Cu$_{2}$Pt$_{3}$Ge$_{2}$ (C2/m) | ML-DFT-r2SCAN | width of hyperbolic range: 0.000 eV
SnSiSe$_{4}$ (C2/c) | ML-r2SCAN+rVV10 | predicted least direct gap: 1.22 eV
Ag2MgGeTe3S (Pmm2) | ML-r2SCAN+rVV10 | elastic constant (C13): 38 GPa
WFeBeB$_{2}$ (Pmc2$_{1}$) | ML-DFT-r2SCAN | hydrostatic bulk modulus: 257 GPa